Machine-learning estimates, not calculations

formula  space group  system  method  result
α-quartz SiO2  P3221  nearest-neighbor pair of a F_O substitution and a Ba atom occupying a Si site  ML-HSE06  complex binding energy for total charge +1 2.62 eV
polar orthorhombic HfO2  -  C on the Hf sublattice in the first coordination shell of a single H interstitial  estimated HSE06  binding energy with pair and constituents neutral 2.69 eV